Machine-learning estimates, not calculations

* monoclinic HfO2, lithium–arsenic defect pair (Li(i)–As(O)): ML-estimated HSE06 hybrid DFT pairing energy (positive if bound) for (As(O)–Li(i))^•••• from As(O)^••• + Li(i)^• -0.2 eV
* hexagonal SiC [P63mc], iron diffusing interstitially, 4H, +1 charge state: ML-HSE06 hybrid DFT migration barrier 2.4 eV